Estimates, from a fitted model

For each compound: ML-estimated highest phonon frequency [cm-1]; ML-estimated average atomic volume [Å³]
LaCrSe0.16S1.84O, 551 17.5
LiIrO2, 573 9.8
HfMnCuRh2O8, 704 10.7
La3S(BrO2)3, 1027 18.5
Y3Ni0.5Si0.6Sn0.4S7, 511 21
LiYP2O7 (P2_1, #4), 1187 12.5
Tb(LaO2)3, 559 17.1
NdP3Rh, 435 17.7
Cr7C0.9B2.1, 773 9.7
Sr2V0.75P0.25O4, 882 13.9
In1.96Ni3.1Te0.708Se0.472S0.72, 322 17.2
RbFe2Cl3, 328 25
SeF4, 756 15.7
SrVOS2, 605 17.4
LiNiH3, 1456 6.9
Nd2SCl4, 313 25
C2CaLa, 1124 19.6
Li3SnC, 802 14.3
BaPrAlO4, 761 14.5
O2Tl2 (P6_3/mmc, #194), 454 17.5
PbCoF6, 543 14.0
TbMn7O12, 645 10.3
Zn3Se, 219 19.4
Bi7(PO4)6 (P-1, #2), 1075 13.3